Estimates, from a fitted model

ML-estimated heat of formation [eV/atom]:
SrZn [Pm-3m], -0.18
GePt₂, -0.39
P₂NiO₆ [P4₂/mnm], -2.19
V₄Pb [P6₃/mmc], 0.02
BiB2S4(SH), -0.38
Ni2O5Se, -1.11
NbSnF7, -2.89
N₆I₆, 0.57
CsNaH₂, -0.28
TlBrO₄ [Pnma], -0.24
HfAl₀.₈Zn₂.₂, -0.39
antimony pentafluoride, -2.26
Li₂Sb₃Te₃I₅, -0.53
MgH6SeO7, -1.32
Er₂In₂Au₅F₂₇, -2.08
KY₄O₃F₇, -4.13